Estimates from a network trained on simulations for known or invented materials (not first-principles results):

## CaCu3Ti2Nb2O12 (space group Pn-3, #201)
ML-DFT-r2SCAN results
density ρ: 5.46 g/cm³